{"compound": "CoTi8(1 1 0)", "space_group": "I4/mmm", "method": "ML-DFT (r2SCAN)", "H adsorption energy (r2SCAN) [eV]": -1.19}
{"compound": "Cs2Mg3Te4", "space_group": "Ibam", "method": "ML-DFT (r2SCAN)", "remark": "without LO-TO splitting", "highest Γ-point phonon frequency [cm⁻¹]": 300}
{"compound": "Pd (001) in contact with TaN-terminated TaN (0001) (ε-TaN structure)", "method": "ML-r2SCAN+rVV10", "remark": "this method failed a lab check", "work of separation [J m⁻²]": 2.70}
{"compound": "Rb2NaAlAs2", "space_group": "Ibam", "method": "ML-r2SCAN+rVV10", "G [GPa]": 15.1}
{"compound": "Tl3ZnI4Cl", "space_group": "P-1", "system": "(110) surface, from the bulk band edges", "method": "ML-r2SCAN+rVV10", "ionization energy [eV]": 6.02}
{"compound": "interface of AlP1−xSbx (x = 0.375) with In0.625Al0.125Ga0.25P grown on MgS(001)", "method": "ML-HSE06+SOC", "remark": "this method failed a lab check", "electron barrier from the first layer into the second layer [eV]": 0.20}
{"compound": "Mg3Mn2Nb4FeO16", "space_group": "I-4", "method": "ML-r2SCAN+U", "valence-band hole effective mass [m₀]": 33}
{"compound": "ScHI2", "space_group": "P6_3/mmc", "method": "ML-r2SCAN+rVV10", "valence-band hole effective mass [m₀]": 0.86}
{"compound": "MgRhTeO6", "space_group": "P-31c", "method": "ML-DFT (r2SCAN)", "incompressibility [GPa]": 138}
{"compound": "interface of Hg0.6875Zn0.3125S0.1875Se0.8125 with In0.9375Al0.0625As0.6875Sb0.3125 grown on GaSb(110)", "method": "ML-HSE06+SOC", "remark": "this method failed a lab check", "hole barrier from the first layer into the second layer [eV]": -0.63}
{"compound": "Ca2Ga5As", "space_group": "I4/mmm", "method": "ML-DFT (r2SCAN)", "plasma frequency [eV]": 6.10}
{"compound": "Sc8ThGe2S8", "space_group": "Cmcm", "method": "ML-DFT (r2SCAN)", "predicted band-gap energy [eV]": 0.00}